Predictions of a model fitted to DFT for real and hypothetical materials (not calculations)

ML-r²SCAN run on a-GeO₂-Ta₂O₅ (molar ratio 90.7:9.3) (remark: a learned potential made the glass) finished: predicted E_g including tail states = 3.88 eV
ML-r2SCAN+D3 run on amorphous Sb9Si4S87 (remark: a learned potential made the glass) finished: predicted E_g excluding tail states = 2.05 eV